Estimates, from a fitted model

Columns: ML-estimated forbidden gap [eV]; ML-estimated coefficient of thermal expansion [10⁻⁶/K]; ML-estimated bulk modulus K [GPa]; ML-estimated thermal conductivity [W/mK]; ML-estimated volume per atom [Å³]
Cu0.75Co0.25S2 is 0.96 12.3 83 2.90 16.55
Sr0.94Mn0.7695Si0.0405Te1.17O6 is 2.23 8.6 97 3.00 13.45
CeMg3P3 is 0.89 11.4 61 3.18 22.0
K2Fe3(SeO3)4 is 2.72 17.8 38.0 2.44 15.02
BeBiAsO is 0.63 13.2 63 8.0 17.93
AgCuHgGeSe4 is 0.77 7.1 58 0.81 24.3
cubic Cs2AgBi0.39Sb0.61Br6 [Fm-3m] is 2.13 25.8 23.1 0.341 35.9
Y2Si0.5Zr0.5P4O15 is 6.71 5.2 81 3.58 13.67
Bi3Cl0.95Br0.05O4 is 2.85 17.1 41.7 1.12 18.70
Ag2CdGeS2.07Se1.93 is 1.85 6.1 52 0.464 24.1
Ba3TlS4Cl is 2.70 18.2 36.2 0.73 29.4
Ca3Dy4Mo3O18 is 3.12 9.7 109 1.67 13.20
Lu0.9Er0.1VO4 is 3.73 4.6 144 6.8 12.91
CuGa0.96Sn0.04S2 is 2.38 8.5 89 4.87 18.89
Cu0.93Cd2.15In0.93Se3.76S0.24 is 1.16 6.9 52 2.10 26.0
Cs2KSmI6 is 3.54 35.1 11.0 0.450 49.1